Rough figures, taken from calculations and perturbed at random.

Density functional theory with approximate HSE06 puts the E_seg (from bulk Si) for Na_i at the Si/Si0.75Ge0.25(001) heterointerface (1.66×10¹⁴ per cm²) (remark: the alloy is an ordered stand-in) at about -0.18 eV.
Question: For Ga_{Si}-H_{i} in α-quartz silicon dioxide, what is the metastable trap depth Ec − Et (1-/2-) in approximate HSE06? Answer: about 2.40 eV.
Applied to beryllium occupying Ge or Si lattice sites at the interface of Si0.5Ge0.5 on (001)-oriented silicon (0.84×10¹⁴ per cm²) (remark: the alloy is an ordered stand-in), approximate r²SCAN gives the segregation energy E_seg from the Si0.5Ge0.5 interior as about 0.12 eV.
The pair binding energy (neutral pair from neutral constituents, > 0 is attractive) that approximate HSE06 assigns to C_{Ga}-Si_{Ga} in hexagonal gallium(III) nitride is about 0.57 eV.
The approximate HSE06 value of the segregation energy E_seg from the Si0.5Ge0.5 interior for selenium occupying Ge or Si lattice sites at the interface of Si0.5Ge0.5 on (110)-oriented silicon (1.19×10¹⁴ per cm²) (remark: the alloy is an ordered stand-in) is about -0.02 eV.
When Fm-3m CaSe(100) on I4/mmm BaO2(001) is treated with approximate r2SCAN+rVV10 with HSE06 band edges, the Ev(CaSe) - Ev(BaO2) is about 1.29 eV.
For the Ev(RbCaF3) - Ev(BP) for cubic BP(110) covered by cubic RbCaF3(110), the approximate r2SCAN+rVV10 with HSE06 band edges value is -5.82 eV.
The entry for cubic Ca3PN(110) covered by tetragonal AlInP2(112) [zincblende (110)] records the approximate r2SCAN+rVV10 with HSE06 band edges Ec(AlInP2) - Ec(Ca3PN) as -0.02 eV.
Estimated Ec(CH) - Ec(AlOCl) for CH/AlOCl bilayer (approximate r2SCAN+rVV10 with HSE06 band edges): about 0.4 eV.
This section concerns Ge_{In}-N_{O} in bixbyite indium sesquioxide, whose trap level Et − Ev (3+/0) in approximate HSE06 is 1.85 eV.
For the trap level Et − Ev (2+/1+) for Sr_{Hf}-Y_{Hf} in hafnium dioxide (#29) (remark: the host may rearrange around Sr_Hf–Y_Hf(+2); the host may rearrange around Sr_Hf–Y_Hf(+1)), the approximate r²SCAN value is 0.28 eV.
The approximate r2SCAN (VASP, relaxed, force limit: 0.01) prediction for the E_seg (bulk → site) of Se-doped a-Ti0.50(Si,Ge)0.50/Si0.5Ge0.5 contact sample 2 (dopant on Si site 1, plane 5, coordination: 2 Ge + 2 Si) is about -0.56 eV.
Question: For V_{O}-V_{O} in rhombohedral perovskite lanthanum aluminum oxide, what is the metastable trap level Et − Ev (3+/2+) in approximate r²SCAN? Answer: about 2.59 eV.
The entry for a (20-23) GB in Ru (configuration 2) with interstitial S at site 1 records the approximate r²SCAN E_seg per defect as about -2.35 eV.
As for the In0.375Al0.0625Ga0.5625P/GaAs1−xPx (x = 0.1875) heterojunction, pseudomorphic on GaAs(001), the Ec(GaAs0.8125P0.1875) - Ec(In0.375Al0.0625Ga0.5625P) with approximate HSE06 + SOC comes out at -0.3 eV.
The value we adopt for the approximate r2SCAN+rVV10 with HSE06 band edges Ev(MoSi2N4) - Ev(HfNBr) of HfNBr/MoSi2N4 bilayer (remark: this method failed a lab check: barrier for holes) is about 1.06 eV.
In approximate r2SCAN+rVV10 with HSE06 band edges, the Ec(SrMg2Bi2) - Ec(MoSe2) associated with P-3m1 SrMg2Bi2(0001) on P63/mmc MoSe2(0001) is about 0.37 eV.
